Compound  Method  Remark  Formation energy [eV/atom]
amorphous Si42B13C14N31 (2.835 g/cc)  ML-r²SCAN+rVV10  a learned potential made the glass  -0.4
amorphous Si62Ge16B15Ti7 oxide  ML-r²SCAN+rVV10  a learned potential made the glass  -2.7
amorphous Co88Ni12  ML-r2SCAN meta-GGA  a learned potential made the glass  0.1
amorphous (ZnO)0.942(Ga2O3)0.032(In2O3)0.026  ML-r²SCAN+rVV10  a learned potential made the glass  -1.6